Estimated by a model fitted to DFT

Compound; Space group; System; Functional; Result
monoclinic HfO2; P21/c; F on O's site next to interstitial vanadium (V, which isn't a vacancy); ML-estimated HSE06; E_bind (neutral defects, positive if bound) 1.08 eV
4H-SiC; P63mc; Sb_Si–Mo_Si; ML-HSE06; E_bind ((Mo_Si–Sb_Si)^•• from Mo_Si^• + Sb_Si^•, positive if bound) -0.35 eV